Estimated by a model fitted to DFT

{"formula": "monoclinic ZrO2", "sg": "P21/c", "case": "Ag on Zr's site next to interstitial Mn", "xc": "surrogate HSE06", "remark": "shallow levels aren't counted", "(2-/3-) defect level above the top of the valence band [eV]": 4.27}
{"formula": "α-Al2O3", "case": "(Mo_Al–Mo_Al) defect complex", "xc": "surrogate HSE06", "association energy for Mo_Al• + Mo_Al•• -> (Mo_Al-Mo_Al)••• (energy cost of separating the pair) [eV]": -0.55}
{"formula": "bixbyite In2O3", "sg": "Ia-3", "case": "Cu on In's site next to Ge on In's site", "xc": "ML-predicted HSE06", "association energy for neutral defects (energy cost of separating the pair) [eV]": 1.85}
{"formula": "alpha-quartz SiO2", "sg": "P3221", "case": "Te on O's site next to interstitial H", "xc": "ML-HSE06", "association energy for Fermi level in the middle of the gap (energy cost of separating the pair) [eV]": 0.86}
{"formula": "Si", "sg": "Fd-3m", "case": "bromine interstitial migration, diamond-cubic, -1 charge state", "xc": "ML-predicted r2SCAN", "migration barrier [eV]": 1.17}
{"formula": "InGaZnO4", "sg": "P2/m", "case": "(Li_In–Sn_Ga) defect complex, alloy with ordered site occupancy", "xc": "ML-predicted HSE06", "remark": "shallow levels aren't counted", "(0/-) defect level below the bottom of the conduction band [eV]": 2.2}
{"formula": "GaAs", "sg": "F-43m", "case": "phosphorus interstitial migration, zinc-blende, +3 charge state", "xc": "ML-predicted HSE06", "migration barrier [eV]": 1.32}
{"formula": "BN", "sg": "F-43m", "case": "(Fe_i–H_i) defect complex", "xc": "surrogate HSE06", "association energy for Fe_i•• + H_i• -> (Fe_i-H_i)••• (energy cost of separating the pair) [eV]": -0.84}
{"formula": "4H-SiC", "case": "(Ag_C–Ca_Si) defect complex", "xc": "ML-estimated HSE06", "association energy for neutral defects (energy cost of separating the pair) [eV]": 2.84}
{"formula": "ZnTe", "sg": "F-43m", "case": "V_Te-mediated S_Te diffusion, zinc-blende, neutral", "xc": "estimated r2SCAN", "migration barrier [eV]": 1.92}
{"formula": "2H-MoS2", "sg": "P63/mmc", "case": "C on S's site next to interstitial Ni", "xc": "surrogate HSE06", "association energy for C_S′ + Ni_i× -> (C_S-Ni_i)′ (energy cost of separating the pair) [eV]": 1.1}
{"formula": "wurtzite AlN", "case": "(As_N–Zr_Al) defect complex", "xc": "ML-predicted HSE06", "association energy for As_N× + Zr_Al′ -> (As_N-Zr_Al)′ (energy cost of separating the pair) [eV]": 0.69}